Calculated results with some random noise added

| Formula | System | Method | Remark | Binding energy for (Lu_Hf–Lu_Hf)[0] from Lu_Hf[0] + Lu_Hf[0] (energy cost of separating the pair) [eV] |
|---|---|---|---|---|
| monoclinic HfO2 | Lu at the Hf position adjacent to Lu at the Hf position (Lu_Hf–Lu_Hf) | approximate HSE06 | the host may rearrange around Lu_Hf–Lu_Hf(0) | 1.26 |